Formula & Space group & Functional & ΔE$_{f}$ [eV atom⁻¹] \\
\hline
triclinic Ge$_{16}$Hf$_{6}$TaZr & P1, triclinic & ML-r²SCAN & -0.4 \\